Ge–GaP0.625Sb0.375 heterointerface (substrate: GaAs(110)) by ML-HSE06 with spin–orbit coupling (remark: this method failed a lab check) => valence-band edge of the first layer above that of the second layer 0.3 eV
Mg5ScFeB6 (space group No. 65) by ML-DFT (r2SCAN) => enthalpy of formation -0.3 eV per atom
Na2MoO3(SeO3) (space group No. 69) by ML-DFT (r2SCAN) => static εr 8
Th4PtTe3 (space group No. 13) by ML-hybrid DFT (HSE06) => predicted VBM–CBM gap 0.0 eV
LiAgBi4I14 (211) surface (space group No. 127) by ML-r2SCAN+rVV10 => E_surf 0.2 J m-2
TiAl(101) on a Ti2N(110) substrate by ML-r2SCAN+rVV10 (remark: this method failed a lab check) => work of separation 3.2 J m-2
AgNbO3/BaSnO3 on BaSnO3(001) by an ML model of a dielectric-dependent hybrid with spin–orbit coupling (remark: this method failed a lab check) => valence-band edge of the first layer above that of the second layer 1.1 eV
RhIn–AlGaAs2(001) interface by ML-r2SCAN with HSE06 band edges (remark: this method failed a lab check) => electron barrier height 1.0 eV